Surrogate-model predictions

CuAu-I-type MnPt(001)/cubic SrTl(110) junction by surrogate r2SCAN+rVV10 → interface separation energy 2.28 J m⁻²
tetragonal PtS(110)/4H SiC(10-10) junction by surrogate r2SCAN+rVV10 → interface separation energy 2.63 J m⁻²
Cd(0001) in contact with TiSi2(111) (C49 structure) by surrogate r2SCAN+rVV10 (remark: this method has passed no lab check, and failed one on pairs that react) → work of interfacial separation per unit area 1.22 J m⁻²
Pnma NiGe(001) on R-3 BaSnF6(11-20) by surrogate r2SCAN+rVV10 (remark: this method failed a lab check: work of separation) → interface separation energy 0.38 J m⁻²